Machine-learning estimates, not calculations

ML-predicted r²SCAN+rVV10 run on BaF2(110) [Fm-3m] covered by CoPt(101) [P4/mmm] (remark: this method failed a lab check: work of separation) finished: work of separation W_sep = 0.44 J/m^2
ML-predicted r²SCAN+rVV10 run on P42/mnm RuO2(101) on R-3m Bi(01-12) finished: work of separation W_sep = 0.92 J/m^2
ML-predicted r²SCAN+rVV10 run on MgO(100) [Fm-3m] covered by HoTl(110) [Pm-3m] (remark: this method failed a lab check: work of separation) finished: work of separation W_sep = 0.76 J/m^2
ML-predicted r²SCAN+rVV10 run on Pb(001)/Zr-terminated SrZrO3(010) (remark: this method failed a lab check: a work of adhesion's change between two substrates) finished: work of separation W_sep = 0.61 J/m^2
ML-predicted r²SCAN+rVV10 run on Pm-3m LaSn3(100) on P4/mbm YB4(001) finished: work of separation W_sep = 2.73 J/m^2
ML-predicted r²SCAN+rVV10 run on Na3OCl(110) [Pm-3m] covered by Bi2Sn2O7(110) [Fd-3m] finished: work of separation W_sep = 1.07 J/m^2
ML-predicted r²SCAN+rVV10 run on Cc Ga2Se3(010) on F-43m BeTe(110) finished: work of separation W_sep = 1.04 J/m^2
ML-predicted r²SCAN+rVV10 run on TiPtGe(100) [F-43m] covered by BaTiO3(100) [P4mm] finished: work of separation W_sep = 1.8 J/m^2